Machine-learning estimates for real and hypothetical materials.

ML-r2SCAN run on melt-quenched amorphous Si₃₂.₅B₁O₆₆.₅ (remark: a learned potential made the glass) finished: static dielectric constant ε0 = 3.74
ML-r2SCAN run on ZnBSeO [I212121], (012) surface, from the bulk band edges finished: ionisation energy = 5.36 eV